Estimates from a network trained on simulations for real and hypothetical materials

When the indium phosphide/In0.5625Ga0.4375As0.75P0.25 interface, (001) orientation, at the in-plane lattice constant of In0.125Al0.875Sb is calculated with ML-HSE06 with spin–orbit coupling (remark: this method failed a lab check), the hole barrier from the first layer into the second is -0.3 eV.
We ran ML-HSE06 with spin–orbit coupling on the CdSe0.0625Te0.9375/Hg0.375Cd0.625Se0.5625Te0.4375 interface, (001) orientation, at the in-plane lattice constant of CdTe (remark: this method failed a lab check) and found that its hole barrier from the first layer into the second is 0.0 eV.
We ran ML-HSE06 with spin–orbit coupling on the zinc selenide/Zn0.8125Cd0.1875S0.0625Se0.9375 interface, (001) orientation, at the in-plane lattice constant of AlAs (remark: this method failed a lab check) and found that its hole barrier from the first layer into the second is 0.0 eV.
We ran ML-HSE06 with spin–orbit coupling on the In0.625Ga0.375As0.625Sb0.375/In0.625Al0.375As0.875P0.125 interface, (001) orientation, at the in-plane lattice constant of GaSb (remark: this method failed a lab check) and found that its hole barrier from the first layer into the second is 0.4 eV.
We ran ML-HSE06 with spin–orbit coupling on the gallium arsenide/In0.0625Al0.9375As0.125P0.875 interface, (110) orientation, at the in-plane lattice constant of In0.32Ga0.68As (remark: this method failed a lab check) and found that its hole barrier from the first layer into the second is 0.8 eV.
When the GaAs0.625P0.375/Al0.1875Ga0.8125P0.875Sb0.125 interface, (110) orientation, at the in-plane lattice constant of Si0.9375Ge0.0625 is calculated with ML-HSE06 with spin–orbit coupling (remark: this method failed a lab check), the hole barrier from the first layer into the second is 0.2 eV.
We ran ML-HSE06 with spin–orbit coupling on In0.25Ga0.75As/Al0.75Ga0.25Sb on InAs(001) (remark: this method failed a lab check) and found that its hole barrier from the first layer into the second is -0.1 eV.
When Al0.125Ga0.875N/In0.1875Al0.3125Ga0.5N on Al0.9375Ga0.0625N(0001) is calculated with ML-HSE06 with spin–orbit coupling (remark: this method failed a lab check), the hole barrier from the first layer into the second is -0.1 eV.
We ran ML-HSE06 with spin–orbit coupling on the Hg0.1875Mg0.8125Se/In0.25Al0.0625Ga0.6875As interface, (110) orientation, at the in-plane lattice constant of In0.375Al0.625As (remark: this method failed a lab check) and found that its hole barrier from the first layer into the second is -1.3 eV.
We ran ML-HSE06 with spin–orbit coupling on In0.25Ga0.75Sb/Al0.3125Ga0.6875Sb on GaSb(110) (remark: this method failed a lab check) and found that its hole barrier from the first layer into the second is 0.2 eV.
We ran ML-HSE06 with spin–orbit coupling on the gallium arsenide/In0.3125Al0.6875P interface, (001) orientation, at the in-plane lattice constant of InP (remark: this method failed a lab check) and found that its hole barrier from the first layer into the second is 0.7 eV.
We ran ML-HSE06 with spin–orbit coupling on the aluminum antimonide/InAs0.9375Sb0.0625 interface, (001) orientation, at the in-plane lattice constant of InP (remark: this method failed a lab check) and found that its hole barrier from the first layer into the second is 0.2 eV.
When the In0.1875Al0.125Ga0.6875As0.5P0.5/GaAs0.75Sb0.25 interface, (001) orientation, at the in-plane lattice constant of In0.75Al0.25As is calculated with ML-HSE06 with spin–orbit coupling (remark: this method failed a lab check), the hole barrier from the first layer into the second is -0.3 eV.
We ran ML-HSE06 with spin–orbit coupling on the In0.25Ga0.75As/GaAs0.625Sb0.375 interface, (001) orientation, at the in-plane lattice constant of Hg0.125Cd0.875S (remark: this method failed a lab check) and found that its hole barrier from the first layer into the second is -0.3 eV.
When the GaAs0.875P0.125/Al0.5Ga0.5As interface, (001) orientation, at the in-plane lattice constant of InP is calculated with ML-HSE06 with spin–orbit coupling (remark: this method failed a lab check), the hole barrier from the first layer into the second is 0.3 eV.
When the zinc selenide/Zn0.625Cd0.375S interface, (110) orientation, at the in-plane lattice constant of In0.625Ga0.375P is calculated with ML-HSE06 with spin–orbit coupling (remark: this method failed a lab check), the hole barrier from the first layer into the second is 0.5 eV.
We ran ML-HSE06 with spin–orbit coupling on Al0.3125Ga0.6875Sb/AlAs0.0625Sb0.9375 on AlSb(110) (remark: this method failed a lab check) and found that its hole barrier from the first layer into the second is 0.4 eV.
When the Zn0.1875Cd0.3125Mg0.5S/germanium interface, (110) orientation, at the in-plane lattice constant of Si is calculated with ML-HSE06 with spin–orbit coupling (remark: this method failed a lab check), the hole barrier from the first layer into the second is -2.5 eV.
We ran ML-HSE06 with spin–orbit coupling on In0.9375Ga0.0625P/Hg0.3125Zn0.6875S0.5Se0.125Te0.375 on InP(001) (remark: this method failed a lab check) and found that its hole barrier from the first layer into the second is -0.1 eV.
When the Al0.75Ga0.25P0.25Sb0.75/In0.125Al0.875As0.375Sb0.625 interface, (110) orientation, at the in-plane lattice constant of InAs is calculated with ML-HSE06 with spin–orbit coupling (remark: this method failed a lab check), the hole barrier from the first layer into the second is 0.1 eV.
When the In0.1875Al0.6875Ga0.125P/indium phosphide interface, (001) orientation, at the in-plane lattice constant of GaAs is calculated with ML-HSE06 with spin–orbit coupling (remark: this method failed a lab check), the hole barrier from the first layer into the second is -0.4 eV.
When In0.4375Al0.5625As/In0.6875Al0.3125As0.4375P0.5625 on Si(001) is calculated with ML-HSE06 with spin–orbit coupling (remark: this method failed a lab check), the hole barrier from the first layer into the second is 0.1 eV.
We ran ML-HSE06 with spin–orbit coupling on In0.125Ga0.875As0.6875Sb0.3125/AlAs0.25Sb0.75 on InAs(110) (remark: this method failed a lab check) and found that its hole barrier from the first layer into the second is 0.3 eV.
We ran ML-HSE06 with spin–orbit coupling on the In0.25Ga0.75As0.125P0.875/Si0.46875Ge0.40625Sn0.125 interface, (001) orientation, at the in-plane lattice constant of GaSb (remark: this method failed a lab check) and found that its hole barrier from the first layer into the second is -0.4 eV.